Machine-learning estimates, not calculations

estimated r2SCAN+rVV10 gives an orthorhombic TlAgTe(001)/trigonal CaMg2Sb2(10-11) stack an ideal work of separation of 0.7 J m-2.
estimated r2SCAN+rVV10 gives a hexagonal Ta3AlC2(0001)/rhombohedral Ni3S2(10-11) stack an ideal work of separation of 3.5 J m-2.
estimated r2SCAN+rVV10 predicts that a delafossite PtCoO2(01-12)/tetragonal TeO2(110) stack (remark: this method failed a lab check: work of separation) has an ideal work of separation of 0.8 J m-2.
estimated r2SCAN+rVV10 predicts that P42/mnm CoGa3(111) on Fm-3m BaF2(111) (remark: this method failed a lab check: work of separation) has an ideal work of separation of 0.5 J m-2.
estimated r2SCAN+rVV10 gives a cubic Ir3Ge7(110)/monoclinic SrBi2O4(100) stack (remark: this method failed a lab check: work of separation) an ideal work of separation of 0.7 J m-2.
estimated r2SCAN+rVV10 gives a trigonal SrMg2Sb2(0001)/tetragonal Ba2ZnN2(001) stack an ideal work of separation of 1.1 J m-2.
estimated r2SCAN+rVV10 predicts that a trigonal NiTe2(0001)/orthorhombic Hf3AlN(001) stack has an ideal work of separation of 2.1 J m-2.
estimated r2SCAN+rVV10 predicts that R-3m RbDyO2(0001) on Pbam Pb3O4(110) has an ideal work of separation of 0.7 J m-2.
estimated r2SCAN+rVV10 predicts that a hexagonal Ti(10-11)/hexagonal Ta2AlC(0001) stack has an ideal work of separation of 5.1 J m-2.
estimated r2SCAN+rVV10 predicts that I41/amd TiO2(101) on Fm-3m BaO(100) has an ideal work of separation of 1 J m-2.
estimated r2SCAN+rVV10 predicts that a cubic LaZn(100)/face-centered cubic Pd(111) stack has an ideal work of separation of 4.1 J m-2.
estimated r2SCAN+rVV10 predicts that a rhombohedral NaNO3(10-11)/scheelite-type CaZnF4(001) stack has an ideal work of separation of 0.5 J m-2.
estimated r2SCAN+rVV10 predicts that a hexagonal Ti(0001)/orthorhombic Pd3Te2(021) stack has an ideal work of separation of 3.7 J m-2.
estimated r2SCAN+rVV10 predicts that P4/mbm Mo3B2(201) on P-43n Ag3PO4(110) (remark: this method failed a lab check: work of separation) has an ideal work of separation of 2.3 J m-2.
estimated r2SCAN+rVV10 gives a MoSi2-type OsAl2(101)/orthorhombic BaNb2O6(001) stack an ideal work of separation of 2 J m-2.
estimated r2SCAN+rVV10 predicts that a cubic ZrRu(100)/tetragonal Nb5Se4(110) stack has an ideal work of separation of 2.7 J m-2.
estimated r2SCAN+rVV10 gives P21/m Ta2Se3(10-1) on P-3m1 Co2AlSi2(0001) an ideal work of separation of 0.6 J m-2.
estimated r2SCAN+rVV10 predicts that C2/m Ga2O3(100) on P212121 BaGeO3(001) has an ideal work of separation of 1.1 J m-2.
estimated r2SCAN+rVV10 predicts that Ce(111) on Nb2C(01−12) (anti-CdI2 structure) (remark: this method has passed no lab check, and failed one on pairs that react) has an ideal work of separation of 2.9 J m-2.
estimated r2SCAN+rVV10 predicts that a cubic Fe3O4(100)/hexagonal MoC(10-10) stack has an ideal work of separation of 3.6 J m-2.
estimated r2SCAN+rVV10 predicts that Pm-3n V3Sb(110) on P3121 BeF2(10-10) (remark: this method failed a lab check: work of separation) has an ideal work of separation of 1.3 J m-2.
estimated r2SCAN+rVV10 gives Pm-3n Mo3Ge(111) on I4/mmm In(101) an ideal work of separation of 2.9 J m-2.
estimated r2SCAN+rVV10 predicts that a tetragonal NbRu(101)/hexagonal AuSn(0001) stack has an ideal work of separation of 2.8 J m-2.
estimated r2SCAN+rVV10 gives a B2 YbIn(111)/trigonal La2O3(0001) stack (remark: this method failed a lab check: work of separation) an ideal work of separation of 0.9 J m-2.